## amorphous Ti41Nb32Te27 oxide
ML-r2SCAN+rVV10 results
remark: a learned potential made the glass
Young's modulus of elasticity: 76 GPa

## VRh on indium phosphide (110)
ML-r2SCAN results
interface energy E_int: 0.10 J m⁻²

## BaY2MnW2O7 (P1), (010) surface
ML-r2SCAN+U results
ionization potential (IP): 3.20 eV

## Se2Si (No. 72), N_Se
ML-r2SCAN+rVV10 with HSE06 band edges results
remark: further charges may be stable
(0/−1) acceptor level above the valence band: 0.97 eV

## mercury neptunium plutonium sulfide Hg2NpPu2S6 (No. 12)
ML-r2SCAN+rVV10 results
CBM effective mass: 11.0 m_e

## Zn2RuF8 (P21/m)
ML-r2SCAN and HSE06 results
static dielectric constant ε0: 6.9

## Al3Zn24Ir intermetallic (No. 156)
ML-r2SCAN results
elastic shear modulus: 41.2 GPa

## Co2Fe3Ni2O28P6V (No. 5)
ML-r2SCAN+U results
bulk modulus B: 133 GPa

## ScGaAl (I41/amd)
ML-r2SCAN results
plasma frequency ωp: 3.92 eV

## Pm-3m MgPd(100) on Fm-3m NaCl(100)
ML-r2SCAN+rVV10 with HSE06 band edges results
remark: this method failed a lab check
Schottky barrier height for electrons: 2.08 eV

## Ge2O7Tl6 (No. 147)
ML-r2SCAN results
ε_elec from r2SCAN: 5.21

## RhIn on beryllium telluride (110)
ML-r2SCAN results
interface energy E_int: 0.83 J m⁻²